Properties predicted by machine learning.

With ML-r2SCAN, quasi-harmonic to first order, we obtain for Zr6CoZn5 (space group Immm) an average linear CTE at room temperature (r2SCAN) of 9.8 ppm/K.

With ML-DFT-r2SCAN, we obtain for Ag6Zn5Cu (space group Immm) an estimated bandgap energy of 0.00 eV.